Task: estimate the ML-r2SCAN meta-GGA result for LiVCoAl intermetallic [F-43m].
Answer: static dielectric constant ε0 48

Q: What does ML-r2SCAN and r2SCAN+rVV10 give for erbium bismuth chloride (ErBiCl6) [Amm2]?
A: The static dielectric constant ε0 is 15.

Task: estimate the ML-r2SCAN meta-GGA result for praseodymium scandium oxide (PrScO3) [Pnma].
Answer: static dielectric constant ε0 25

Task: estimate the ML-PBEsol+U result for BiAsO4 [Cmcm].
Answer: static dielectric constant ε0 32

Task: estimate the ML-r2SCAN and r2SCAN+rVV10 result for SiSe3O [P1].
Answer: static dielectric constant ε0 7

Q: What does ML-r2SCAN and r2SCAN+rVV10 give for KAl2SbO6 [Pna21]?
A: The static dielectric constant ε0 is 8.

Q: What does ML-r2SCAN meta-GGA give for titanium tin oxide (TiSn15O32) [Fmmm]?
A: The static dielectric constant ε0 is 13.

Task: estimate the ML-r2SCAN meta-GGA result for Ba2PO3N [Pnma].
Answer: static dielectric constant ε0 16

Task: estimate the ML-PBE0 result for calcium zirconium oxide (Ca2Zr3O8) [C2/m].
Answer: static dielectric constant ε0 17

Q: What does ML-r2SCAN meta-GGA give for Ba2Bi5RhCl6F16 [C222]?
A: The static dielectric constant ε0 is 23.

Q: What does ML-r2SCAN meta-GGA give for NaIO3 [R3c]?
A: The static dielectric constant ε0 is 8.

Q: What does ML-r2SCAN and r2SCAN+rVV10 give for LiAl(IO3)4 [P-1]?
A: The static dielectric constant ε0 is 11.